Neural-network predictions for possibly hypothetical materials (not first-principles results).

ML-DFT (r2SCAN) predicts that the (110) facet of RaB₄S₇ (space group Pmn2₁, no. 31) has an ionization potential of 5.18 eV.
ML-r2SCAN+rVV10 gives the (102) surface of MgHg2BeO4 (space group I-42m) an ionization potential of 6.01 eV.
ML-DFT (r2SCAN) predicts that the (101̄4) facet of Sr₃HgO₄ (space group R3̄c, no. 167) has an ionization potential of 3.84 eV.
ML-DFT (r2SCAN) gives the (010) surface of LuWO4Cl (space group P-1) an ionization potential of 8.33 eV.
ML-r2SCAN+rVV10 predicts that the (101) facet of Rb₂Mn₃Se₄ (space group Ibam, no. 72) has an ionization potential of 4.23 eV.
ML-r2SCAN+D4 gives the (102̄) facet of AcLa₃SbSe₄I (space group P1̄, no. 2) an ionization potential of 4.61 eV.
ML-DFT (r2SCAN) gives the (001) facet of CAl₃As₂Se₂ (space group P4̄m2, no. 115) an ionization potential of 5.52 eV.
ML-DFT (r2SCAN) predicts that the (101) facet of CsMg₅H₁₁ (space group P4̄2₁m, no. 113) has an ionization potential of 5.07 eV.
ML-r2SCAN+U gives the (100) surface of K2ZnMnO4 (space group P2/c) an ionization potential of 2.58 eV.
ML-DFT (r2SCAN) predicts that the (010) facet of MgAlSiN₃ (space group Cc, no. 9) has an ionization potential of 5.26 eV.
ML-r2SCAN+rVV10 predicts that the (100) facet of Na₂BaMo₂O₈ (space group C2/c, no. 15) has an ionization potential of 6.67 eV.
ML-DFT (r2SCAN) gives the (101) facet of ThScTi₂N₅ (space group P2₁2₁2₁, no. 19) an ionization potential of 4.50 eV.
ML-DFT (r2SCAN) predicts that the (120) surface of RaCoO3 (space group Pbcm) has an ionization potential of 4.51 eV.
ML-DFT (r2SCAN) predicts that the (11̄1) facet of KSrBiTeO₆ (space group P1̄, no. 2) has an ionization potential of 5.49 eV.
ML-DFT (r2SCAN) predicts that the (101̄0) facet of wadeite-type Tl₂TiSi₃O₉ has an ionization potential of 6.39 eV.
ML-r2SCAN+rVV10 predicts that the (101) facet of SnTe₆Ir₂Pb₇Se₈ (space group C2/c, no. 15) has an ionization potential of 4.75 eV.